# Surrogate-model predictions for real and hypothetical materials

When FrNa2AsSe4 (I-42m) is calculated with ML-r²SCAN+rVV10, the m<sub>e</sub>* along c is 0.62 m₀.